Provenance: each value below was estimated by a machine-learned model emulating the named method, and none was calculated or measured. Some random noise has been added.

When diamond-cubic Ge (No. 227) containing an interstitial Cl atom attached to a complex of one vacancy and three Te on adjoining lattice sites is treated with ML-predicted HSE06, the interstitial trapping energy (energy before capture minus energy after, neutral charge states throughout) is 2.5 eV.
The ML-predicted HSE06 number for the pair binding energy (positive = bound) for neutral pair from neutral constituents of a nearest-neighbor Wᵢ–Mg(Ca) pair in fluorite calcium fluoride is 1.4 eV.
The ML-predicted HSE06 data give the pair binding energy for neutral defects (energy cost of separating the pair) for interstitial Au next to interstitial vanadium in zinc-blende GaP (F-43m) as about 1.43 eV.
The ML-predicted HSE06 functional places the binding energy E_b (positive if bound) for neutral pair from neutral constituents for a complex of Se on a lattice site and Nb at an interstitial site (Se_Ge–Nb_i) in diamond-cubic germanium (#227) at 1.2 eV.
We consider PtGe<sub>2</sub> on Si(110) with an interstitial Ti atom at the interface (remark: an idealized interface), for which the ML-predicted r2SCAN best-site segregation energy is -2.25 eV.
Estimated relaxed work of separation (cost per unit area of detaching the film, with the impurity on the more favourable face) for NiAl(110) deposited over Cl at 3.9 atoms per nm² on N-terminated Ta<sub>2</sub>N(-12-11) (remark: not checked against measurements) (ML-predicted r2SCAN): about 0.1 J m⁻².
ML-predicted HSE06 puts the complex binding energy (energy released on pairing) for neutral defects for a Cl_Ge-Hf_Ge pair in Ge at 2.2 eV.
Our ML-predicted HSE06 estimate of the binding energy E_b (neutral pair from neutral constituents, positive = bound) for Zr on Si's site next to interstitial O in zinc-blende SiGe (F-43m, an ordered alloy) is 1.5 eV.
